These calculated values have been blurred a little, so none is exact.

Evaluating the 3D migration barrier for vanadium interstitial migration in cubic ordered Si₀.₅Ge₀.₅ (F-43m, ordered zinc-blende, q=+2, unpaired electrons: 3) with approximate r²SCAN gives about 1.67 eV.
When Ga for Si in plane 2 (site 3, with 2 Ti and 4 Si as neighbours) at a contact of amorphous Ti0.50Si0.50 on Si, sample 14 is treated with approximate r2SCAN (VASP, unrelaxed, k points: 4), the segregation energy E_seg from the bulk is about -1.3 eV.
For reference, the approximate r²SCAN ΔE_m ([1 1 0] direction) for vacancy-assisted diffusion of substitutional Zr on Ge sites in tetragonal GeO₂ (germanium oxide) (P4₂/mnm, rutile, q=-4) is about 3.1 eV.
For reference, the approximate r²SCAN highest transition state energy for dopant hopping for vacancy-assisted diffusion of substitutional O on Si sites in Si (elemental silicon) (q=0, unpaired electrons: 2) (remark: If the spin changes on the way, to 0 unpaired electrons, the barrier in r2SCAN could be as low as 1.97 eV; If the spin changes on the way, to 0 unpaired electrons, the barrier in HSE06 could be as low as 2.16 eV; In r2SCAN, in the smaller cell, this record's own spin lies at only 1.89 eV at the highest saddle of the path with 0 unpaired electrons) is about 1.51 eV.
Modelling Cu Σ11(113) GB + V_Cu (tight site, 2× cell) with approximate r2SCAN (Ansatz, on a learned potential's structure, mesh ang: 45), one finds that the E_seg per defect is about -0.18 eV.
For the (Sc_Si + P_Si) complex in 4H-carborundum, approximate HSE gives the complex binding energy (P_Si[1+] + Sc_Si[0] ⇌ (P_Si-Sc_Si)[1+], energy cost of separating the pair) as about 0.48 eV.
Our approximate HSE estimate of the change in band offsets (germanium relative to silicon) for O as an interstitial at the interface of Ge on Si(111) (1.95×10¹⁴ per cm²) is -0.04 eV.
According to approximate r²SCAN, the complex binding energy (C_N[1+] + C_N[1+] ⇌ (C_N-C_N)[2+], energy cost of separating the pair) for the (C_N + C_N) complex in AlN (aluminium nitride) equals 1.4 eV.
The approximate HSE value of the complex binding energy (E_F at midgap, energy cost of separating the pair) for Sn on Hf's site next to a vacancy of Hf in monoclinic HfO2 (P21/c) (remark: Sn_Hf–v_Hf(-4) may not be converged; Sn_Hf–v_Hf can rearrange into a lower defect; v_Hf(-4) may not be converged) is about -0.04 eV.
The interface segregation energy E_seg with respect to bulk Ge obtained with approximate HSE for Br as an interstitial at the interface of Si0.5Ge0.5 on Ge(001) (1.55×10¹⁴ per cm²) (remark: the alloy is an ordered stand-in) is about -0.1 eV.
